Estimated by a model fitted to DFT

Task: estimate the ML-predicted HSE06 result for the Cr_i-Ni_i complex in monoclinic HfO2 (remark: shallow levels aren't counted).
Answer: ε(+2/+1) − E_V 3.03 eV